# Surrogate-model predictions for known or invented materials (not calculations)

ML-r2SCAN+rVV10 with HSE06 band edges run on ZrSiSe/monolayer SnSe contact (remark: this method failed a lab check) finished: n-SBH = 1.40 eV
ML-r2SCAN+rVV10 with HSE06 band edges run on VN(100)/monolayer PdS2 contact (remark: this method failed a lab check) finished: n-SBH = 0.43 eV